Machine-learning estimates, not calculations

zinc-blende CdTe in F-43m, Fe on Cd's site next to interstitial Ni by ML-estimated HSE06 => binding energy of the complex ((Fe_Cd–Ni_i)× from Fe_Cd× + Ni_i×, energy released on pairing) 0.24 eV
C in Fd-3m, yttrium hopping between interstitial positions, diamond-cubic, q=+3 by ML-r2SCAN => migration barrier 2.7 eV
tetragonal SrTiO3 in I4/mcm, Mg on Ti's site next to Y on Sr's site by ML-estimated HSE06 => binding energy of the complex ((Mg_Ti–Y_Sr)′ from Mg_Ti′′ + Y_Sr•, energy released on pairing) -0.01 eV
Si in Fd-3m, As migration by the vacancy mechanism, diamond-cubic, on Si's site, paired with a vacancy of Si, charge +1 by surrogate HSE06 => migration barrier 1.2 eV
wurtzite ZnO in P63mc, (Mn_i + Li_Zn) complex by ML-predicted HSE06 (remark: shallow levels aren't counted) => (3+/2+) level's depth below the conduction band minimum 1.9 eV
HfSiO4 in I41/amd, I migration by the vacancy mechanism, zircon-type, on O's site, paired with a vacancy of O, charge -1 by ML-r2SCAN => migration barrier 4.45 eV
wurtzite GaN, (Na_i + Cl_i) complex by ML-HSE06 => binding energy of the complex ((Cl_i–Na_i)•• from Cl_i• + Na_i•, energy released on pairing) -0.09 eV
h-BN in P63/mmc, La on B's site next to interstitial Cl by estimated HSE06 => binding energy of the complex ((La_B–Cl_i)•• from La_B• + Cl_i•, energy released on pairing) 0.46 eV
molybdenite (MoS2) in P63/mmc, (Nb_Mo + Be_Mo) complex by surrogate HSE06 (remark: shallow levels aren't counted) => (2-/3-) level relative to the valence band maximum 1.12 eV
m-HfO2, (O_i + Cr_i) complex by ML-HSE06 => binding energy of the complex ((Cr_i–O_i)•••• from Cr_i•••• + O_i×, energy released on pairing) 0.42 eV
tin oxide (SnO2) in P42/mnm, platinum hopping between interstitial positions, rutile, q=0 by ML-r2SCAN => migration barrier 0.79 eV
calcium fluoride (CaF2) in Fm-3m, tellurium hopping between interstitial positions, fluorite-type, q=0 by ML-predicted r2SCAN => migration barrier 0.74 eV
aluminum oxide (Al2O3) in R-3c, bismuth hopping between interstitial positions, corundum, q=+3 by ML-predicted HSE06 => migration barrier 3.02 eV
indium gallium zinc oxide (InGaZnO4) in P2/m, vanadium interstitial adjacent to gallium on the zinc site, long-range-ordered alloy by ML-HSE06 => binding energy of the complex ((Ga_Zn–vanadium_i)• from Ga_Zn• + vanadium_i×, energy released on pairing) 0.21 eV
rhombohedral LaAlO3 in R-3c, (Ca_Al + As_Al) complex by estimated HSE06 => binding energy of the complex ((As_Al–Ca_Al)′ from As_Al× + Ca_Al′, energy released on pairing) 0.16 eV
wurtzite BeO in P63mc, F on O's site next to N on O's site by surrogate HSE06 => binding energy of the complex ((F_O–N_O)• from F_O• + N_O×, energy released on pairing) 0.15 eV
YOF in R-3m, Re migration by the vacancy mechanism, rhombohedral, on Y's site, paired with a vacancy of Y, charge -3 by estimated r2SCAN => migration barrier 3.22 eV
alpha-quartz SiO2 in P3221, Re on Si's site next to a vacancy of Si by estimated HSE06 (remark: shallow levels aren't counted) => acceptor ionization energy (0/-) 3.74 eV
monoclinic ZrO2, (Hf_Zr + Ga_O) complex by surrogate HSE06 (remark: shallow levels aren't counted) => (-/2-) level relative to the valence band maximum 4.06 eV
3C-SiC, (F_i + Ag_Si) complex by estimated HSE06 => binding energy of the complex ((Ag_Si–F_i)′′ from Ag_Si′ + F_i′, energy released on pairing) 0.68 eV
gallium phosphide (GaP) in F-43m, beryllium hopping between interstitial positions, zinc-blende, q=0 by ML-predicted r2SCAN => migration barrier 0.86 eV
GeO2 in P42/mnm, beryllium hopping between interstitial positions, rutile, q=+2 by surrogate r2SCAN => migration barrier 0.74 eV
2H-WS2 in P63/mmc, (Y_W + Re_W) complex by ML-predicted HSE06 (remark: shallow levels aren't counted) => acceptor ionization energy (0/-) 0.24 eV
zinc telluride (ZnTe) in F-43m, sulfur hopping between interstitial positions, zinc-blende, q=-2 by ML-estimated HSE06 => migration barrier 1.26 eV
zinc-blende GaAs in F-43m, (Cl_As + C_Ga) complex by surrogate HSE06 (remark: shallow levels aren't counted) => (+/0) level relative to the valence band maximum 1.07 eV
cubic InP in F-43m, (Zn_In + Fe_In) complex by estimated HSE06 => binding energy of the complex ((Fe_In–Zn_In)× from Fe_In× + Zn_In′ + h⁺, energy released on pairing) 0.22 eV
wurtzite AlN in P63mc, (Sr_Al + Sn_Al) complex by ML-HSE06 (remark: shallow levels aren't counted) => (+/0) level relative to the valence band maximum 0.85 eV
BAs in F-43m, oxygen hopping between interstitial positions, zinc-blende, q=-2 by ML-predicted r2SCAN => migration barrier 1.78 eV
2H-WSe2, (S_Se + Na_W) complex by ML-estimated HSE06 => binding energy of the complex ((Na_W–S_Se)• from Na_W• + S_Se×, energy released on pairing) 0.57 eV
titanium carbide (TiC) in Fm-3m, V_Ti-mediated Ge_Ti diffusion, rock-salt by ML-estimated r2SCAN => migration barrier 4.83 eV
titanium oxide (TiO2) in P42/mnm, bismuth hopping between interstitial positions, rutile, q=+3 by estimated HSE06 => migration barrier 1.7 eV
hafnium zirconium oxide (HfZrO4) in Pc, (V_Zr + Be_Hf) complex, long-range-ordered alloy by estimated HSE06 (remark: shallow levels aren't counted) => (3-/4-) level relative to the valence band maximum 2.07 eV